{"compound": "GaGe₃Na (101)", "space_group": "Pnma", "method": "ML-PBEsol", "surface energy σ [J m-2]": 0.70}
{"compound": "CuS₈Sc₄Y", "space_group": "R3m", "method": "ML-r2SCAN", "static dielectric constant κ": 15.3}
{"compound": "Ni₃Sn₅Y₂ (100)", "space_group": "Cmc2₁", "method": "ML-r2SCAN", "workfunction [eV]": 4.14}
{"compound": "AsKP₂Si₂", "space_group": "P1̄", "method": "ML-LAK", "E_form [eV atom⁻¹]": -0.34}